Values estimated by a neural network for real and hypothetical materials (not first-principles results)

Formula & Symmetry & System & Theory & Result \\
\hline
Zn₃In₂AsWN₅(201) surface & P4₂/n, No. 86 & - & ML-r²SCAN & surface energy 0.88 J/m2 \\
GeSiC2 & Pmc21 & (110) surface & ML-r²SCAN & ionization energy 5.42 eV \\